# Machine-learning estimates for known or invented materials (not first-principles results)

We ran ML-PBEsol on the (101) face of orthorhombic palladium monogermanide (space group Pnma, No. 62) and found that its work function is 4.8 eV. When the (0001) face of trigonal Ag₃Zn₂Ga (space group P-3m1, No. 164) is calculated with ML-r2SCAN, the work function is 4.4 eV.